- BiSF in No. 129, S$_{i}$ center: ML-hybrid DFT (HSE06) (remark: further charges may be stable) donor level (1+/0) above E$_{v}$ 0.8 eV
- KS$_{2}$O$_{3}$ in No. 9, N$_{O}$ center: ML-hybrid DFT (HSE06) (remark: further charges may be stable) donor level (1+/0) above E$_{v}$ 1.4 eV
- SrHfO3 in Pnma, Cl on O's site: ML-hybrid DFT (HSE06) (remark: further charges may be stable) donor level (1+/0) above E$_{v}$ 5.8 eV
- InAl4Sb5 in Imm2, Fe on Al's site: ML-r2SCAN+rVV10 with HSE06 band edges (remark: further charges may be stable) donor level (1+/0) above E$_{v}$ 0.0 eV
- AlO$_{2}$ in No. 164, N$_{O}$ center: ML-r2SCAN+rVV10 with HSE06 band edges (remark: further charges may be stable) donor level (1+/0) above E$_{v}$ 1.3 eV
- ZnInGaO$_{4}$ in No. 63, Al$_{Zn}$ center: ML-hybrid DFT (HSE06) (remark: further charges may be stable) donor level (1+/0) above E$_{v}$ 2.7 eV
- BN in No. 160, Be$_{B}$ center: ML-r2SCAN with HSE06 band edges (remark: further charges may be stable) donor level (1+/0) above E$_{v}$ 0.1 eV
- Te$_{8}$Mo$_{6}$Os$_{3}$Se$_{4}$ in No. 2, Bi$_{Se}$ center: ML-DD-RSH-CAM (remark: further charges may be stable) donor level (1+/0) above E$_{v}$ 0.0 eV
- Lu$_{2}$O$_{2}$Te in No. 62, Lu$_{i}$ center: ML-r2SCAN with HSE06 band edges (remark: further charges may be stable) donor level (1+/0) above E$_{v}$ 1.8 eV
- α-Mg$_{3}$N$_{2}$, C$_{N}$ center: ML-r2SCAN with HSE06 band edges (remark: further charges may be stable) donor level (1+/0) above E$_{v}$ 0.9 eV
- Ba$_{2}$GeSb$_{4}$S$_{10}$ in No. 135, Al$_{Ge}$ center: ML-hybrid DFT (HSE06) (remark: further charges may be stable) donor level (1+/0) above E$_{v}$ 0.1 eV
- CuAlSe$_{2}$ in No. 122, Al$_{i}$ center: ML-hybrid DFT (HSE06) (remark: further charges may be stable) donor level (1+/0) above E$_{v}$ 2.0 eV
- La$_{2}$O$_{3}$ in No. 43, Zr$_{La}$ center: ML-r2SCAN with HSE06 band edges (remark: further charges may be stable) donor level (1+/0) above E$_{v}$ 4.5 eV
- GeSi2O6 in C2/c, Br on O's site: ML-r2SCAN with HSE06 band edges (remark: further charges may be stable) donor level (1+/0) above E$_{v}$ 4.1 eV
- CaTi$_{2}$O$_{5}$ in No. 55, V$_{Ti}$ center: ML-hybrid DFT (HSE06) (remark: further charges may be stable) donor level (1+/0) above E$_{v}$ 1.4 eV
- Mg$_{2}$NbN$_{3}$ in No. 15, In$_{Mg}$ center: ML-hybrid DFT (HSE06) (remark: further charges may be stable) donor level (1+/0) above E$_{v}$ 2.3 eV
- CdMg$_{4}$S$_{5}$ in No. 160, S$_{Cd}$ center: ML-hybrid DFT (HSE06) (remark: further charges may be stable) donor level (1+/0) above E$_{v}$ 0.8 eV
- CsH$_{3}$P$_{2}$O$_{7}$·H$_{2}$O in No. 2, O$_{i}$ center: ML-DD-RSH-CAM (remark: further charges may be stable) donor level (1+/0) above E$_{v}$ 4.1 eV
- BiCuW$_{2}$O$_{8}$ in No. 2, Mn$_{Cu}$ center: ML-r2SCAN with HSE06 band edges (remark: further charges may be stable) donor level (1+/0) above E$_{v}$ 1.8 eV
- α-BiAsO$_{4}$, Br$_{O}$ center: ML-hybrid DFT (HSE06) (remark: further charges may be stable) donor level (1+/0) above E$_{v}$ 3.1 eV
- PtSiS in Pca21, Si vacancy: ML-r2SCAN with HSE06 band edges (remark: further charges may be stable) donor level (1+/0) above E$_{v}$ 0.6 eV
- YOF in No. 166, Zr$_{Y}$ center: ML-r2SCAN with HSE06 band edges (remark: further charges may be stable) donor level (1+/0) above E$_{v}$ 5.5 eV
- Bi$_{7}$Nb$_{3}$O$_{18}$ in No. 1, H$_{i}$ center: ML-DD-RSH-CAM (remark: further charges may be stable) donor level (1+/0) above E$_{v}$ 3.3 eV
- CaC2 in I4/mmm, S on C's site: ML-hybrid DFT (HSE06) (remark: further charges may be stable) donor level (1+/0) above E$_{v}$ 1.8 eV